# Surrogate-model predictions for known or invented materials

When SrRb₂O₂(312̄) surface (C2/c) (from the bulk band edges) is calculated with ML-r2SCAN meta-GGA, the ionisation energy is 2.43 eV.